Estimated by a model fitted to DFT

Crystal & Functional & Remark & Work of separation [J/m^2] \\
\hline
P6/mmm HfB2(0001) on Fm-3m Cs2GeF6(111) & surrogate r2SCAN+rVV10 & this method failed a lab check: work of separation & 2.03 \\
CuBr(110) on top of Na$_2$O(110) & surrogate r2SCAN+rVV10 & - & 1.12 \\
Fe(100) on top of ZnSe$_2$(100) & surrogate r2SCAN+rVV10 & this method failed a lab check: work of separation & 2.34 \\
TlF$_3$(010) on top of KLuS$_2$(10$\bar{1}$1) & surrogate r2SCAN+rVV10 & - & 0.93 \\
I4/mcm Nb5Ge3(110) on Fm-3m Ir(110) & surrogate r2SCAN+rVV10 & - & 5.48 \\
Zr(0001) on top of Si(100) & surrogate r2SCAN+rVV10 & this method failed a lab check: work of separation & 3.61 \\
Re(0001) on top of CoSn(20$\bar{2}$1) & surrogate r2SCAN+rVV10 & - & 3.64 \\
MgB$_7$(010) on top of SrHfO$_3$(001) & surrogate r2SCAN+rVV10 & - & 2.05 \\
Im-3m Ta(110) on I4/mmm Sr2TiO4(110) & surrogate r2SCAN+rVV10 & this method failed a lab check: work of separation & 1.78 \\
HfPdSn(110) on top of cubic C(100) & surrogate r2SCAN+rVV10 & - & 5.07 \\
ThRh$_3$(100) on top of InGaP$_2$(100) [zincblende (110)] & surrogate r2SCAN+rVV10 & this method failed a lab check: work of separation & 4.22 \\
P42/mnm RuO2(110) on P63/mmc Zr(10-11) & surrogate r2SCAN+rVV10 & - & 6.57 \\